| formula | theory | remark | VBO (film − the substrate) [eV] |
|---|---|---|---|
| BaO2 (001)/ZnAl2S4 (100) heterojunction, lattice match 2 | ML-r2SCAN+rVV10 with HSE06 band edges | - | 1.07 |
| Pna21 MgGeN2(100) on Fm-3m Rb2Te(111) | ML-r2SCAN+rVV10 with HSE06 band edges | - | -0.79 |
| Fd-3m Si(110) on P63/mmc YCuO2(11-20) | ML-r2SCAN+rVV10 with HSE06 band edges | - | 1.74 |
| YOF (0001)/polar orthorhombic ZrO2 (100) heterojunction | ML-r2SCAN+rVV10 with HSE06 band edges | - | 0.21 |
| R-3m NaHoS2(0001) on Pm-3m BaSnO3(110), fit 2 | ML-r2SCAN+rVV10 with HSE06 band edges | 4f levels left out | 2.56 |
| MgTe (10-10)/HfO2 (010) [Pbca] heterojunction | ML-r2SCAN+rVV10 with HSE06 band edges | - | 3.31 |
| CuSbS2 (001)/cubic ZnS (110) heterojunction | ML-r2SCAN+rVV10 with HSE06 band edges | - | 0.84 |
| MgPSe3 (0001)/InP (111)B heterojunction | ML-r2SCAN+rVV10 with HSE06 band edges | - | -1.88 |